ML-r2SCAN with hybrid band edges predicts that amorphous Ta0.8La0.2O2.3 on GaN (remark: a learned potential made the glass; this method failed a lab check) has a conduction-band offset ΔE_c (Ta0.8La0.2O2.3 minus GaN) of 1.5 eV.
ML-r2SCAN with hybrid band edges gives amorphous B0.7Ga0.3O1.5 on top of GaN (remark: a learned potential made the glass; this method failed a lab check) a conduction-band offset ΔE_c (B0.7Ga0.3O1.5 minus GaN) of 3.0 eV.
ML-r2SCAN with hybrid band edges gives amorphous Ga0.6Hf0.4O1.7 on Si3Ge (remark: a learned potential made the glass; this method failed a lab check) a conduction-band offset ΔE_c (Ga0.6Hf0.4O1.7 minus Si3Ge) of 0.6 eV.
ML-r2SCAN with hybrid band edges predicts that amorphous Mn0.8Hf0.2O2 on top of GaN (remark: a learned potential made the glass; this method failed a lab check) has a conduction-band offset ΔE_c (Mn0.8Hf0.2O2 minus GaN) of 0.5 eV.